Neural-network predictions for possibly hypothetical materials

We ran ML-DFT (r2SCAN) on Mg3Sr on a-SiO2 (remark: a learned potential made the glass) and found that its ideal work of separation with unrelaxed surfaces is 1.99 J/m^2.
We ran ML-DFT (r2SCAN) on AlSr on a-SiO2 (remark: a learned potential made the glass) and found that its ideal work of separation with unrelaxed surfaces is 2.20 J/m^2.
We ran ML-DFT (r2SCAN) on Nb3Ir on a-ZrO2 (remark: a learned potential made the glass) and found that its ideal work of separation with unrelaxed surfaces is 3.34 J/m^2.
When crystalline WC on amorphous SiO2 is calculated with ML-DFT (r2SCAN) (remark: a learned potential made the glass), the ideal work of separation with unrelaxed surfaces is 0.63 J/m^2.
When crystalline Ni3Al on a-Al2O3 is calculated with ML-DFT (r2SCAN) (remark: a learned potential made the glass), the ideal work of separation with unrelaxed surfaces is 1.51 J/m^2.
We ran ML-DFT (r2SCAN) on Sb on a-ZrO2 (remark: a learned potential made the glass) and found that its ideal work of separation with unrelaxed surfaces is 0.25 J/m^2.
When crystalline Pt3ZrN4 on a-HfSiO4, interfacial oxygen 7 nm⁻² is calculated with ML-DFT (r2SCAN) (remark: a learned potential made the glass), the ideal work of separation with unrelaxed surfaces is 2.15 J/m^2.
When crystalline ZrC on a-ZrO2 is calculated with ML-DFT (r2SCAN) (remark: a learned potential made the glass), the ideal work of separation with unrelaxed surfaces is 2.08 J/m^2.
When crystalline TaTiN2 on a-HfO2, interfacial oxygen 7 nm⁻² is calculated with ML-DFT (r2SCAN) (remark: a learned potential made the glass), the ideal work of separation with unrelaxed surfaces is 4.74 J/m^2.
We ran ML-DFT (r2SCAN) on W3Os on a-ZrO2 (remark: a learned potential made the glass) and found that its ideal work of separation with unrelaxed surfaces is 3.22 J/m^2.
When MoIr on a-SiO2 is calculated with ML-DFT (r2SCAN) (remark: a learned potential made the glass), the ideal work of separation with unrelaxed surfaces is 1.36 J/m^2.
When largely disordered La3Ir on a-Al2O3 is calculated with ML-DFT (r2SCAN) (remark: a learned potential made the glass), the ideal work of separation with unrelaxed surfaces is 3.47 J/m^2.
When crystalline Y3WN4 on amorphous Al2O3 is calculated with ML-DFT (r2SCAN) (remark: a learned potential made the glass), the ideal work of separation with unrelaxed surfaces is 2.18 J/m^2.
We ran ML-DFT (r2SCAN) on CoRh on a-HfO2 (remark: a learned potential made the glass) and found that its ideal work of separation with unrelaxed surfaces is 1.85 J/m^2.
When crystalline Ti3HfN4 on a-HfO2 is calculated with ML-DFT (r2SCAN) (remark: a learned potential made the glass), the ideal work of separation with unrelaxed surfaces is 2.01 J/m^2.
When Pt3Ba on amorphous Al2O3 with 4.5 O/nm² between them is calculated with ML-DFT (r2SCAN) (remark: a learned potential made the glass), the ideal work of separation with unrelaxed surfaces is 1.97 J/m^2.
We ran ML-DFT (r2SCAN) on NiRh on amorphous HfO2 (remark: a learned potential made the glass) and found that its ideal work of separation with unrelaxed surfaces is 1.93 J/m^2.
When Tl3Pt on a-ZrO2 is calculated with ML-DFT (r2SCAN) (remark: a learned potential made the glass), the ideal work of separation with unrelaxed surfaces is 0.30 J/m^2.
When MoIr on amorphous HfO2 is calculated with ML-DFT (r2SCAN) (remark: a learned potential made the glass), the ideal work of separation with unrelaxed surfaces is 2.80 J/m^2.
When Ir3Ag on a-HfO2, interfacial oxygen 7 nm⁻² is calculated with ML-DFT (r2SCAN) (remark: a learned potential made the glass), the ideal work of separation with unrelaxed surfaces is 2.28 J/m^2.
We ran ML-DFT (r2SCAN) on crystalline W3TaC4 on a-ZrO2 (remark: a learned potential made the glass) and found that its ideal work of separation with unrelaxed surfaces is 1.93 J/m^2.
We ran ML-DFT (r2SCAN) on FeW on a-Al2O3 (remark: a learned potential made the glass) and found that its ideal work of separation with unrelaxed surfaces is 2.45 J/m^2.
We ran ML-DFT (r2SCAN) on crystalline Y on amorphous ZrO2 (remark: a learned potential made the glass) and found that its ideal work of separation with unrelaxed surfaces is 5.00 J/m^2.
When NiSn on a-Al2O3, interfacial oxygen 4.5 nm⁻² is calculated with ML-DFT (r2SCAN) (remark: a learned potential made the glass), the ideal work of separation with unrelaxed surfaces is 1.91 J/m^2.